ML-r2SCAN+D3 gives amorphous GeTeSe (atomic ratio Ge:Te:Se = 4:56:40) (remark: a learned potential made the glass) a formation energy of 0.06 eV/atom.